1. NdOs4P12 (space group Im-3), (100) surface: an ML model of the study of adsorption in HSE06 (starting from r²SCAN's structures) adsorption energy E_ads of S at the HSE06 level -1.07 eV
2. IrNiGa2(102) (space group P4/mmm): an ML model of the study of adsorption in HSE06+D4 (starting from r²SCAN's structures) HSE06+D4 adsorption energy of sulfur -1.46 eV
3. IrRu(010) (space group P-1): ML-DFT (r2SCAN) ΔE_NH3* (r2SCAN) -1.15 eV
4. Sc7As3Se6(113) (space group P4/mmm): an ML model of the study of adsorption in HSE06 (starting from r²SCAN's structures) adsorption energy E_ads of H at the HSE06 level 0.32 eV